Estimates from a network trained on simulations for real and hypothetical materials.

## cubic AuNi₇Pt₅₆ [No. 225]
ML-DFT (r2SCAN) results
modulus of the electron spin polarization P(EF): 15 %

## Sr5Ag3Al17 [I4mm]
ML-DFT (r2SCAN) results
interband contribution to ε2 at 1 eV: 30

## hexagonal Ti₆PbBi₂ [No. 189]
ML-DFT (r2SCAN) results
interband contribution to ε2 at 0.5 eV: 52

## trigonal Cs₂Pt(OH)₆ [No. 147]
ML-r2SCAN+rVV10 results
B: 28 GPa

## cubic PbSe₂ (lead diselenide) [No. 205], point defect Hᵢ, at the defect's most favorable μ limit
ML-r2SCAN+rVV10 with HSE06 band edges results
remark: further charges may be stable
E_form at the VBM (q = 0): 1.0 eV

## Zn15TiO17 [P63/mmc]
ML-r2SCAN+rVV10 and r2SCAN results
stabilisation energy of the electron polaron: 76 meV

## rhombohedral Au₅GaSb [No. 166]
ML-DFT (r2SCAN) results
interband contribution to ε2 at 0.75 eV: 74

## orthorhombic PdMg₆Cu₆ [No. 71]
ML-DFT (r2SCAN) results
spectral extent of optical hyperbolicity: 0.00 eV

## monoclinic CsTcF₅ [No. 15]
ML-r2SCAN shifted to the HSE06 gap results
static index of refraction (electronic only): 1.55

## orthorhombic LiMn₂Pt₅ [No. 65]
ML-DFT (r2SCAN) results
44 component of the elastic stiffness tensor in Voigt notation: 103 GPa

## Sr3SnSe5 [C2/m]
ML-DFT (r2SCAN) results
predicted minimum direct band gap: 1.3 eV

## rhombohedral SrNiCuZn [No. 160]
ML-DFT (r2SCAN) results
density of states at the Fermi level: 0.46 per eV per atom

## triclinic Zn₂Ge₆Pt₃Au₁₀ [No. 2]
ML-DFT (r2SCAN) results
smallest intraband plasma frequency: 3.9 eV

## monoclinic Ag₂NaRuCl₆ [No. 12]
ML-r2SCAN+rVV10 results
Js: 0.03 T

## YCr4N6 [Cmcm]
ML-r2SCAN+rVV10 results
E: 361 GPa

## orthorhombic ZrTiCuN [No. 63]
ML-DFT (r2SCAN) results
unscreened plasma energy (minimum over polarisation directions): 2.6 eV

## triclinic Sr₂InMoO₆ [No. 2]
ML-r2SCAN+U results
Weiss constant θ: -16 K

## Mg6N3P [Ia-3]
ML-r2SCAN+rVV10 results
atomization energy per atom: 3.7 eV atom⁻¹

## cubic SrFeIr₃ [No. 221]
ML-DFT (r2SCAN) results
Js: 0.00 T

## monoclinic Ge₂₁H₃₄C₂₁Se₂N₂ [No. 4]
ML-r2SCAN+rVV10 results
energy separation to the next conduction band: 0.1 eV

## monoclinic C₁₁H₁₁FO₃W₂ [No. 4]
ML-r2SCAN+rVV10 shifted to the HSE06 gap results
direct absorption edge (α = 1 μm⁻¹): 3.3 eV

## orthorhombic LiTaS₃ [No. 63]
ML-DFT (r2SCAN) results
33 component of the elastic stiffness tensor in Voigt notation: 184 GPa

## monoclinic Ba₃Hf₃As₈S₁₁ [No. 12]
ML-r2SCAN+SOC results
conduction-band spin splitting: 0 meV

## rhombohedral CaMgAsI [No. 166]
ML-r2SCAN+rVV10 results
effective hole mass for density of states calculations: 2.6 m_0